Estimates for ideal, clean interfaces

crystal; functional; remark; work per unit area to separate the interface into two free surfaces [J/m^2]
Sb(0001)/RbTmO2(10-14) interface; ML-r2SCAN+rVV10; this method failed a lab check: work of separation; 0.33
MgPd(111)/Sn2S3(001) interface; ML-r2SCAN+rVV10; this method failed a lab check: work of separation; 1.45
P63mc AlN(10-10) on R-3m RbLuS2(10-11); ML-r2SCAN+rVV10; -; 0.67
Pt(100)/NaHoS2(10-14) interface; ML-r2SCAN+rVV10; this method failed a lab check: work of separation; 1.83
Ni3P(110)/PrMg(110) interface; ML-r2SCAN+rVV10; -; 2.74
TiAl(101)/Y2BiO2(101) interface; ML-r2SCAN+rVV10; -; 1.61
ZrH2(101)/Sn(101) interface; ML-r2SCAN+rVV10; -; 1.72
Fm-3m Pd(100) on P63/mmc Os(10-10); ML-r2SCAN+rVV10; -; 5.01
R-3m Bi(01-15) on P63/mmc Na3P(10-10); ML-r2SCAN+rVV10; this method failed a lab check: work of separation; 0.52
Nb4AlC3(0001)/Y6WO12(11-20) interface; ML-r2SCAN+rVV10; this method failed a lab check: work of separation; 1.43
P6222 NbGe2(10-10) on C2/m TaAs2(20-1); ML-r2SCAN+rVV10; -; 2.23
AgGaTe2(103)/WS2(0001) interface; ML-r2SCAN+rVV10; -; 0.21